Surrogate-model predictions for materials that may not exist.

According to ML-HSE06, Sr2LaSe3 (C2/m) has a predicted band gap of 0.00 eV.